Rh in dilute solid solution in La (space group P6<sub>3</sub>/mmc, No. 194) was studied in ML-r2SCAN, where its heat of solution from its element equals -0.7 eV.
Within ML-r2SCAN, crystalline Mo<sub>3</sub>ZrN<sub>4</sub> on a-Al<sub>2</sub>O<sub>3</sub> (remark: a learned potential made the glass) is found to have a unrelaxed work of separation of 1.6 J/m².
C13H13IO4S (space group P-1) was studied in ML-r²SCAN, quasi-harmonic to first order, where its mean linear thermal expansion at 300 K by r2SCAN equals 23 10⁻⁶/K.
Ti on Sn's site in Ti3Sn2Se8 (space group C2/m) was studied in ML-r²SCAN+rVV10 with HSE06 band edges (remark: further charges may be stable), where its transition level above valence band (+1/0) equals 0.4 eV.
Within ML-r2SCAN, a dilute Se solute in Cr (space group Im-3m) is found to have a heat of solution from its element of 1.6 eV.
Within ML-PBEsol, Ni<sub>2</sub>CuFe<sub>3</sub> (space group P6<sub>3</sub>/mcm, No. 193) is found to have an estimated band gap of 0.0 eV.
amorphous Te<sub>0.75</sub>Se<sub>0.16</sub>In<sub>0.09</sub> was studied in ML-r²SCAN with HSE06's shift (remark: a learned potential made the glass; this method failed a lab check), where its estimated Tauc gap equals 0.6 eV.
EuHo<sub>2</sub>S<sub>4</sub> (001) (space group Pnma, No. 62) (from the bulk band edges) was studied in ML-HSE06 (remark: 4f levels left out), where its ionization energy equals 5.0 eV.
Within ML-r2SCAN, a neutral Hf vacancy in HfSi2P4 (space group R-3m) (Hf-rich) is found to have a formation energy of 5.4 eV.
Within ML-r²SCAN+rVV10, the AlSb(110) [F-43m]/SrS<sub>2</sub>(001) [I4/mcm] interface, lattice match 2 (remark: this method failed a lab check) is found to have a work of separation of 1.4 J/m².
Within ML-r²SCAN+rVV10 with HSE06 band edges, single-layer ZrS<sub>2</sub> in contact with TiC(100) (remark: this method failed a lab check) is found to have an electron barrier of 0.3 eV.
Gd3H5Pd11 (space group R-3) was studied in ML-r2SCAN, where its estimated band gap equals 0.0 eV.
Within ML-r²SCAN+rVV10 with HSE06 band edges, single-layer Bi<sub>2</sub>Se<sub>3</sub> in contact with Al(100) (remark: this method failed a lab check) is found to have an electron barrier of -0.8 eV.
Fm-3m KCl(100) on P213 ZrOS(110) was studied in ML-r²SCAN+rVV10 (remark: this method failed a lab check), where its work of separation equals 0.5 J/m².
Within ML-r2SCAN, Ge<sub>2</sub>Au<sub>3</sub>Ga<sub>3</sub> (space group Immm, No. 71) is found to have a shear modulus of 17 GPa.
SrNi<sub>2</sub>InO<sub>6</sub> (space group R3, No. 146) was studied in ML-r2SCAN, where its formation energy equals -1.6 eV per atom.
Within ML-r2SCAN, a neutral V<sub>N</sub> center in Zr<sub>5</sub>At<sub>3</sub>N<sub>5</sub>Cl<sub>2</sub> (space group P-43m, No. 215) (nitrogen chemical potential at its upper limit) is found to have a formation energy of 3.6 eV.
Within ML-r²SCAN+rVV10, Cd(0001) on Si2N2O(010) (sinoite structure) (remark: this method failed a lab check) is found to have a work of separation of 1.0 J/m².
Within ML-r²SCAN+rVV10, AsRu<sub>2</sub>O<sub>5</sub> (space group P2/m, No. 10) is found to have a formation energy of -1.1 eV per atom.
LiO<sub>6</sub>Pb (space group P6<sub>3</sub>/mmc, No. 194) was studied in ML-r2SCAN, where its bulk modulus equals 44 GPa.
Within ML-r2SCAN, Rb<sub>2</sub>CrCoSe<sub>4</sub>O<sub>16</sub> (10-10) (space group P-3, No. 147) (from the bulk band edges) is found to have an ionization energy of 7.4 eV.
Sr<sub>24</sub>Ti<sub>7</sub>GeO<sub>40</sub> (116) (space group I-4m2, No. 119) (from the bulk band edges) was studied in ML-HSE06, where its ionization energy equals 4.8 eV.
Within ML-r2SCAN, Y<sub>2</sub>CuZn<sub>3</sub> (space group Pmm2, No. 25) is found to have a shear modulus of 35 GPa.
the interface of In<sub>0.1875</sub>Al<sub>0.0625</sub>Ga<sub>0.75</sub>Sb with InAs on a (001) InP substrate was studied in ML-HSE06+SOC (remark: this method failed a lab check), where its hole barrier from the first layer into the second equals 0.8 eV.
Within ML-r²SCAN and r²SCAN+rVV10, CsTlPdCl4 (space group Pmmm) is found to have a static dielectric constant of 8.
In<sub>2</sub>MoO<sub>6</sub> (space group P4<sub>2</sub>/mnm, No. 136) was studied in ML-r2SCAN, where its electronic permittivity by r2SCAN equals 5.8.
Within ML-HSE06+SOC, the interface of AlAs<sub>1−x</sub>P<sub>x</sub> (x = 0.3125) with In<sub>x</sub>Ga<sub>1−x</sub>P (x = 0.25) on a (110) Al<sub>0.75</sub>Ga<sub>0.25</sub>As substrate (remark: this method failed a lab check) is found to have a hole barrier from the first layer into the second of -0.3 eV.
Within ML-r2SCAN, Ta<sub>2</sub>ZnC (space group P6<sub>3</sub>/mmc, No. 194) is found to have a mean linear thermal expansion at 300 K of 7 ppm/K.
RbGaSnTe4 (space group P4/n) (temperature: 300) was studied in ML-r²SCAN+rVV10, where its mean lattice thermal conductivity with one isotope of each element at 300 K by the Boltzmann equation in r2SCAN equals 0.7 W/(m K).
Within ML-r²SCAN+rVV10 with HSE06 band edges, Y<sub>2</sub>O<sub>3</sub>(110) [Ia-3] contacted by Ru<sub>5</sub>Si<sub>3</sub>(010) [Pbam] (remark: this method failed a lab check) is found to have an electron barrier of 2.0 eV.
Within ML-r2SCAN, CsFe<sub>4</sub>Se<sub>4</sub> (space group Amm2, No. 38) is found to have a formation energy of -0.6 eV per atom.
Zr7B8N3 (space group R-3m) was studied in ML-HSE06, where its estimated band gap equals 0.0 eV.